Machine-learning estimates, not calculations

compound  functional  remark  interfacial work of separation [J m⁻²]
KBiS2(10-14) grown on GaSe(0001) [P63/mmc]  surrogate r²SCAN+rVV10  -  0.27
I41md TaAs(103) on P-3m1 MgO2H2(0001)  surrogate r²SCAN+rVV10  this method failed a lab check: work of separation  0.4
CuSe2(101) grown on Ag(100)  surrogate r²SCAN+rVV10  -  1.31
GaN(10−10) (wurtzite structure)/Zn(0001) interface  surrogate r²SCAN+rVV10  this method failed its lab check  1.32
TiB2(10-11) grown on Nb2GaC(0001)  surrogate r²SCAN+rVV10  -  4.79
Mo3Ga(100) grown on Mo5Si3(100)  surrogate r²SCAN+rVV10  -  4.69
Cu3TaS4(100) grown on NaYS2(10-14)  surrogate r²SCAN+rVV10  -  0.95
TbNiSb(100) grown on Ca4Al6O13(100)  surrogate r²SCAN+rVV10  -  1.43
MoC(11-20) grown on LiZn(111)  surrogate r²SCAN+rVV10  -  2.37
Co2Si(001) grown on TaIr3(111)  surrogate r²SCAN+rVV10  -  4.65
ZnP2(001) grown on AlAs(100)  surrogate r²SCAN+rVV10  -  1.01
tetragonal PbTiO3(100) grown on InGaP2(100) [zincblende (110)]  surrogate r²SCAN+rVV10  -  0.78
ZrTe2(0001) grown on MgPd(100)  surrogate r²SCAN+rVV10  -  1.3
P42/mnm MoO2(100) on R-3 La4Ti3O12(01-12)  surrogate r²SCAN+rVV10  this method failed a lab check: work of separation  1.01
Fm-3m YH2(111) on Pm-3m ZrRu(100)  surrogate r²SCAN+rVV10  -  3.34
TbAs(100) grown on Y3Ge5(001)  surrogate r²SCAN+rVV10  -  1.2
SrMnO3(100) grown on Sr2Ta2O7(010)  surrogate r²SCAN+rVV10  -  1.33
TaN(11-20) [P-6m2] grown on RbI(110)  surrogate r²SCAN+rVV10  this method failed a lab check: work of separation  0.74
Ru(10-10) grown on AlInP2(100) [zincblende (110)]  surrogate r²SCAN+rVV10  this method failed a lab check: work of separation  3.17
Rh2O3(100) grown on AlN(11-20)  surrogate r²SCAN+rVV10  -  3.94
BaTe3(001) grown on NaInS2(10-14)  surrogate r²SCAN+rVV10  -  0.25
InGaSb2(112) [zincblende (110)] grown on Na3OCl(110)  surrogate r²SCAN+rVV10  -  0.96
ScAl3(100) grown on CaO(100)  surrogate r²SCAN+rVV10  this method failed a lab check: work of separation  0.79
Pt(100) grown on Ta2Si(211)  surrogate r²SCAN+rVV10  -  5.65
NiSb2(110) grown on CoSn2(101)  surrogate r²SCAN+rVV10  -  1.67
I4/mmm TaNi2(001) on I-4 ZnAl2Se4(001)  surrogate r²SCAN+rVV10  this method failed a lab check: work of separation  1.76
Fm-3m HoS(100) on P6/mmm LaGa2(10-12)  surrogate r²SCAN+rVV10  -  1.32
BaPd(010) grown on MgTe2(100)  surrogate r²SCAN+rVV10  this method failed a lab check: work of separation  1.6
Ta5Ge3(101) grown on Ni(100)  surrogate r²SCAN+rVV10  -  4.47
Fd-3m ZrW2(111) on C2/c Ta2O5(100)  surrogate r²SCAN+rVV10  this method failed a lab check: work of separation  2.64
Fm-3m Ir2P(111) on Pm-3n V3Ge(100)  surrogate r²SCAN+rVV10  -  4.65
ZnAs2(100) grown on SrH2(100)  surrogate r²SCAN+rVV10  -  0.88